Estimates from a network trained on simulations for materials that may not exist (not calculations)

Crystal	Space group	Method	Reflectance at the dip minimum [%]
Sc3Rh3Ge2P	P-62m, hexagonal	ML-r2SCAN	41.7
TiNiSi	I4/mmm, tetragonal	ML-r2SCAN	45.0
MgYTeSe	R3m, rhombohedral	ML-r²SCAN+rVV10	15.5
Nb6InSn	Pm-3, cubic	ML-r2SCAN	52.2
Cu2ZrIn	Fm-3m, cubic	ML-r2SCAN	37.6
Ta3PtGa2C	Fd-3m	ML-r2SCAN	45.4
Ni6InBi	P4/mmm, tetragonal	ML-r2SCAN	44.5
Ni3InGa2	P6/mmm	ML-r2SCAN	37.1